compound; space group; system; method; antisite pair formation energy (nearby sites) [eV]
Mn2GaSe4; Fd-3m; Mn and Ga on each other's sites, charge: 0; ML-r2SCAN+rVV10; 0.7